Estimates, from a fitted model

Each compound, then its ML-estimated elastic stiffness constant C12 [GPa]
hexagonal Os0.2Ru0.8 [P63/mmc, No. 194], 190
BaCsH4NF4, 16
Fe0.5Mn0.5, 90
Ba6MnFe4Si6, 13
YbGa3Pd2, 71
cubic GaS3 [Pm-3m, No. 221], 11
Er0.98La0.02, 29
Ti0.98Zr0.02C0.91, 110
CaPdCl6, 8
Ta0.63W0.37, 180
Rb9LiNd3Br19, 9
Gd0.95Zr0.05Tl, 49
TeS2, 9
Re0.94Tc0.06I3.23, 6.9
Mn2Ge, 74
Ni0.69Cr0.31, 160
Sr0.95Ba0.05O, 47
Ru3Ge, 190
Cs2NaBiBr6, 11
Cr0.06Pt0.94, 220
Li0.1Mn0.2Co0.8O2, 90
Ca0.98Ho0.02, 16
Al2Ni3Ge3O12, 130
LaTlI4, 10